Approximate values from a learned model for known or invented materials (not calculations).

CoMg₆Zn₂ intermetallic (P4/mmm)
functional: ML-DFT (r2SCAN)
energy of formation: 0.00 eV per atom

La₄SbPTe₂ (P2/m)
functional: ML-r²SCAN+rVV10
energy of formation: -1.81 eV per atom

In2Ta4O11 (Ama2)
functional: ML-DFT (r2SCAN)
energy of formation: -2.72 eV per atom

HfInPSe₆ (P1)
functional: ML-r²SCAN+rVV10
energy of formation: -0.69 eV per atom

Ba6MgGa2 (Immm)
functional: ML-DFT (r2SCAN)
energy of formation: -0.19 eV per atom

barium copper arsenide Ba₃CuAs₃ (P6₃/mmc)
functional: ML-DFT (r2SCAN)
energy of formation: -1.10 eV per atom

barium gallium ruthenium oxide Ba₂Ga₁₅Ru₇O₂₂ (Fdd2)
functional: ML-DFT (r2SCAN)
energy of formation: -1.66 eV per atom

Zn₂MgW₆ intermetallic (C2/m)
functional: ML-DFT (r2SCAN)
energy of formation: 0.12 eV per atom